TiS2/PtTe2 monolayer was studied in ML-r2SCAN+rVV10, where its unrelaxed work of separation equals 0.31 J/m².
Mg(0001)/PtS2 monolayer was studied in ML-r2SCAN+rVV10, where its unrelaxed work of separation equals 2.00 J/m².
As(0001)/MoS2 monolayer was studied in ML-r2SCAN+rVV10, where its unrelaxed work of separation equals 0.28 J/m².
Ru(10-11)/GaSe monolayer was studied in ML-r2SCAN+rVV10, where its unrelaxed work of separation equals 1.23 J/m².
Rh(100)/MoSSe monolayer (S side down) was studied in ML-r2SCAN+rVV10, where its unrelaxed work of separation equals 1.87 J/m².
Within ML-r2SCAN+rVV10, monolayer ZrS2 on Mo(111) is found to have a unrelaxed work of separation of 2.56 J/m².
Within ML-r2SCAN+rVV10, Sn(101)/PdS2 monolayer is found to have a unrelaxed work of separation of 0.43 J/m².
Within ML-r2SCAN+rVV10, NbS2/WSi2N4 monolayer is found to have a unrelaxed work of separation of 0.33 J/m².